Surrogate-model predictions

Calculations on Rb8FeSnSb2O2 (space group Cmcm, No. 63) with ML-r2SCAN+rVV10 yield a predicted band-gap energy of 0.69 eV.